A fitted model's guesses for possibly hypothetical materials:

ML-r²SCAN run on Ti2Hf5As2N5 (R3m) finished: formation energy per atom = -1.6 eV/atom
ML-r2SCAN+rVV10 run on Bi7ZnAlP3N3 (I4/mmm) finished: formation energy per atom = 0.0 eV/atom